Machine-learning estimates:

When CsMnCl2F (P21/m) is calculated with ML-r²SCAN+rVV10, the energy offset of the second conduction band from the first is 0.25 eV.
We ran ML-r2SCAN on MgAs6Ga8 (R-3, no. 148) and found that its visible light transmittance of a 10 nm film is 30.4 %.
We ran ML-r²SCAN+rVV10 on F-43m BAs(111)B on Cmcm Ta3N5(001) and found that its shortest interatomic distance across the interface is 1.48 Å.
We ran ML-r2SCAN on Ca3BN3 (P4/mmm, no. 123) and found that its effective mass of the hole polaron is 1.96 m_e.
When Zr4PdC2 (Cmcm, no. 63) is calculated with ML-r2SCAN, the ⟨ε2^inter⟩ (800–2500 nm) is 34.7.
When Ta6Mn5In2Si3(110) (P42/n, no. 86) is calculated with ML-r2SCAN, the scalar surface stress ½ Tr f (positive if tensile) is 1.26 N/m.
We ran ML-r2SCAN on SbCuGa4 (R-3m, no. 166) and found that its R(633 nm) is 75.5 %.
When Ca6Al4Zn3Ir9W8 (P3m1, no. 156) is calculated with ML-r2SCAN, the Re εr at 633 nm wavelength is 9.5.